| Compound | Space group | Functional | Transport spin polarization P_t [%] |
|---|---|---|---|
| Ir3Ti4Ta2Sr6O24 | P-3m1 | ML-r2SCAN | -91 |
| Pt3MnBa2P4 | P-4m2 | ML-r2SCAN | 15 |